Output of a DFT surrogate for known or invented materials (not simulated directly)

* In$_{0.1875}$Al$_{0.0625}$Ga$_{0.75}$N/AlN on a (0001) GaN substrate: ML-HSE06 + spin-orbit coupling (remark: this method failed a lab check) band offset VBM(In$_{0.1875}$Al$_{0.0625}$Ga$_{0.75}$N) − VBM(AlN) 0.70 eV
* LaTiO$_3$ (lanthanum titanium trioxide) (C2/m): ML-r²SCAN+U ΔE$_f$ -3.51 eV per atom
* Au5Cu2Mn (Pm-3m): ML-DFT (r2SCAN) ΔE$_f$ -0.09 eV per atom
* Ca$_4$P$_6$O$_{19}$ (I23): ML-HSEsol estimated band gap E$_g$ 7.31 eV
* Pt$_2$BaAl (P4/mmm), (101) facet: ML-DFT (r2SCAN) γ$_{surf}$ 0.82 J/m²
* In$_{0.9375}$Ga$_{0.0625}$As$_{0.5}$P$_{0.5}$/In$_{0.0625}$Al$_{0.75}$Ga$_{0.1875}$As on a (001) GaP substrate: ML-HSE06 + spin-orbit coupling (remark: this method failed a lab check) band offset VBM(In$_{0.9375}$Ga$_{0.0625}$As$_{0.5}$P$_{0.5}$) − VBM(In$_{0.0625}$Al$_{0.75}$Ga$_{0.1875}$As) 0.42 eV
* Sr$_2$TiSiO$_6$ (P2$_1$2$_1$2$_1$): ML-DFT (r2SCAN) average lattice thermal conductivity κ$_L$ at 300 K without isotope scattering (Boltzmann transport equation, r2SCAN) 2.23 W/(m K)
* Ag$_2$CoSnS$_4$ (I$\bar{4}$2m), $\mathrm{Ag_{i}}$ diffusion, ion charge: 1, path: the easiest: ML-r²SCAN on a learned potential's paths migration barrier E$_m$ 0.11 eV
* Ca$_5$Sn$_2$N$_6$ (C2/m): ML-DFT (r2SCAN) average electron effective mass 0.30 m₀
* BaLaTaO5 (barium lanthanum tantalum oxide) (P2_1/c), (010) slab, from the bulk band edges: ML-hybrid DFT (HSE06) ionization potential (IP) 6.21 eV
* tetragonal LaCuOSe(101) with an orthorhombic TiGe$_2$(111) overlayer: ML-r²SCAN+rVV10 (remark: this method failed a lab check) ideal work of separation 0.86 J/m²
* amorphous Si0.8In0.2O1.63N0.18 on SiGe: ML-r²SCAN with hybrid band edges (remark: a learned potential made the glass; this method failed a lab check) ΔE$_c$ (Si$_{0.8}$In$_{0.2}$O$_{1.63}$N$_{0.18}$ relative to SiGe) 1.69 eV